Estimates for ideal, clean interfaces

When a film of rutile-type RuO₂(110) on cubic CdSe(100) is calculated with estimated r2SCAN+rVV10 (remark: this method failed a lab check: work of separation), the work of separation is 1.23 J/m2.